Estimates, from a fitted model

Columns: ML-estimated fundamental gap [eV]; ML-estimated Debye temperature [K]
CuAuS$_4$ (copper gold sulfide), 0.94 270
K9AlGaSb2As3, 1.02 190
Fe$_{0.9}$Co$_{0.1}$Si$_2$ (iron cobalt silicide), 0.61 722
Au12 C12 Si5 Sr4, 1.24 232
Al2 O1 Se1, 2.21 337
LiNdSe$_2$ (lithium neodymium selenide), 2.43 246
CaCuSeO, 1.17 261
Fe4 H1 O12 Ta3, 1.98 413
RbPtI$_3$ (rubidium platinum iodide), 1.50 107
Cs2S0.95O0.05, 2.86 116
PbZr$_{0.9}$Ti$_{0.1}$O$_3$ (lead zirconium titanium oxide), 3.69 343
NdTi$_{0.05}$Cr$_{0.95}$O$_3$ (neodymium titanium chromium oxide), 2.94 527
K$_2$SnAu$_2$O$_{0.1}$S$_{3.9}$, 2.71 142
germanium carbide (GeC), 2.58 741
Ba3 I2 O8 Pt3, 1.20 207
Sm$_{0.768}$Nd$_{0.192}$AlO$_3$ (samarium neodymium aluminum oxide), 6.22 594
C3 N1, 2.83 520
Sr3Ga1.2Al0.8P4, 1.71 315
As5 Cs3 S18 Zr2, 2.24 196
Ag1 P1 S2, 2.52 203
N2 Nd1 O1 Ta1, 1.95 443
Ce$_2$Ga$_4$S$_9$ (cerium gallium sulfide), 2.29 292
B3 K1 O7 Si2, 6.41 491
S2 Se2 Sn1 Sr2, 2.19 217